* Cu2ZnSiSe4 (copper zinc silicon selenide) (Pc, #7), temperature: 300: ML-r2SCAN+rVV10 κL (avg., isotopically pure, 300 K, r2SCAN-BTE) 4.4 W/m-K
* AlInTeO6 (P-31c, #163), at T = 300 K: ML-r2SCAN kL (no isotope scattering) 15.9 W/m-K
* NbO2Br2 (P-1, #2), at T = 300 K: ML-r2SCAN+rVV10 kL (no isotope scattering) 5.1 W/m-K
* NiGeSe3 (C2/m), at 300 K: ML-r2SCAN+rVV10 kL (no isotope scattering) 8.7 W/m-K